Estimated by a model fitted to DFT

tetragonal ZrO₂, migration of the W interstitial, q=+3; estimated HSE06; migration barrier: 2.46 eV
4H-SiC, diffusion of Si-site As via Si vacancies, q=+2; surrogate r²SCAN; migration barrier: 6.21 eV